Estimated by a model fitted to DFT

cubic Cs2PtCl6(110) covered by cubic Gd2Ti2O7(110) / estimated r2SCAN+rVV10 / work per unit area to separate the interface into two free surfaces: 0.54 J m-2
cubic SrTiO3(100) covered by tetragonal Zr3Si(100) / estimated r2SCAN+rVV10 (remark: this method failed a lab check: work of separation) / work per unit area to separate the interface into two free surfaces: 2.85 J m-2
tetragonal CuGaSe2(101) covered by hexagonal ZrB2(0001) / estimated r2SCAN+rVV10 (remark: this method failed a lab check: work of separation) / work per unit area to separate the interface into two free surfaces: 2.86 J m-2
cubic Li2Te(110) covered by trigonal BeF2(01-11) / estimated r2SCAN+rVV10 / work per unit area to separate the interface into two free surfaces: 0.97 J m-2
orthorhombic Cu3Ge(001) covered by cubic LuRh2(100) / estimated r2SCAN+rVV10 / work per unit area to separate the interface into two free surfaces: 3.11 J m-2
P6/mmm LaCu2(10-11) on Pnnm FeAs2(001) / estimated r2SCAN+rVV10 (remark: this method failed a lab check: work of separation) / work per unit area to separate the interface into two free surfaces: 2.67 J m-2
hexagonal NdGa2(0001) covered by orthorhombic NiB(111) / estimated r2SCAN+rVV10 / work per unit area to separate the interface into two free surfaces: 3.23 J m-2
Pnnm FeAs2(101) on Fm-3m LaP(100) / estimated r2SCAN+rVV10 / work per unit area to separate the interface into two free surfaces: 1.69 J m-2
tetragonal OsAl2(001) covered by tetragonal TaRu(110) / estimated r2SCAN+rVV10 (remark: this method failed a lab check: work of separation) / work per unit area to separate the interface into two free surfaces: 3.84 J m-2
Pnma PdSi(101) on P63/mmc Li3As(10-11) / estimated r2SCAN+rVV10 (remark: this method failed a lab check: work of separation) / work per unit area to separate the interface into two free surfaces: 1.24 J m-2
cubic TiC(100) covered by orthorhombic TaNi3(010) / estimated r2SCAN+rVV10 / work per unit area to separate the interface into two free surfaces: 4.59 J m-2
rhombohedral In6WO12(0001) covered by hexagonal WN(0001) / estimated r2SCAN+rVV10 (remark: this method failed a lab check: work of separation) / work per unit area to separate the interface into two free surfaces: 2.84 J m-2